Surrogate-model predictions

Task: estimate the ML-HSE06 result for substitutional niobium on the zirconium site in Hf3ZrSe8 (R-3m, No. 166) (remark: further charges may be stable).
Answer: ε(0/-1) − Ev 1.00 eV

Q: What does ML-r²SCAN+rVV10 with HSE06 band edges give for N on S's site in WS2 (R3m) (remark: further charges may be stable)?
A: The ε(0/-1) − Ev is 0.09 eV.

Task: estimate the ML-r²SCAN with HSE06 band edges result for substitutional magnesium on the gallium site in AgGaS2 (I-42d, No. 122) (remark: further charges may be stable).
Answer: ε(0/-1) − Ev 0.14 eV

Q: What does ML-r²SCAN with HSE06 band edges give for substitutional boron on the tin site in Zn2SnSiP4 (I-4, No. 82) (remark: further charges may be stable)?
A: The ε(0/-1) − Ev is 0.03 eV.